A fitted model's guesses for known or invented materials.

formula, symmetry, case, functional, remark, result
NiWO4, P1, -, ML-r²SCANh, without LO-TO splitting, highest phonon wavenumber at q = 0 (without LO–TO splitting) 940 cm⁻¹
Pt31IrS32, Immm, "neutral S vacancy, S-rich", ML-DFT (r2SCAN), -, defect formation energy 3.24 eV
Ca₂Pd₄InSn, "P-1, No. 2", -, ML-DFT (r2SCAN), -, plasma energy ħω_p 4.32 eV
Rb2Zr3OF12, R-3m, -, ML-DFT (r2SCAN), -, bulk elastic modulus 63 GPa
Mo alloyed with Zn (T = 400 K), -, -, ML-DFT (r2SCAN), -, GB segregation free energy -0.57 eV
Cu(111)/PbZrO₃(001) stack, -, -, ML-r²SCAN+rVV10 with HSE06 band edges, this method failed a lab check, n-type Schottky barrier 0.95 eV
RuPSe, "P2₁/c, No. 14", N_{Se}, ML-hybrid DFT (HSE06), further charges may be stable, E(0/-) - E_VBM 0.41 eV
La₂Fe₂O₅S₂(110) slab, "Cmc2₁, No. 36", -, ML-r²SCAN+rVV10, -, ionisation energy 4.53 eV
In(001)/single-layer MoSSe (Se side down) contact, -, -, ML-r²SCAN+rVV10 with HSE06 band edges, this method failed a lab check, n-type Schottky barrier 0.67 eV
NaCaSnBrCl₄, "P2₁/c, No. 14", -, ML-r²SCAN+rVV10, -, bulk elastic modulus 20.9 GPa
Cu₂W₂O₇(-121) slab, "P-1, No. 2", -, ML-DFT (r2SCAN), -, surface energy per unit area 0.44 J/m^2
"interface between Pd₃Zr and amorphous ZrO₂, interfacial oxygen 4.5 nm⁻²", -, -, ML-DFT (r2SCAN), a learned potential made the glass, unrelaxed W_sep 3.94 J/m^2